Estimates, from a fitted model

# ML-estimated bandgap [eV]; ML-estimated melting point [K]; ML-estimated Debye temperature Θ_D [K]; ML-estimated bulk modulus [gigapascals]
LuV2BiO8, 2.6 1554 343 120
K2SCl6 (space group Fm-3m), 2.5 746 203 17
Y0.17Pr0.83VO4, 3.3 1908 395 110
Ba6Gd4B14S33, 3.1 1260 263 39
RbEr2PS7, 2.9 1266 239 35
GeP2S6, 2.8 721 204 14
KSb3Zn4 (space group R-3m), 0.41 863 156 31
ZnS0.7Mo0.3O4, 3.7 1074 382 60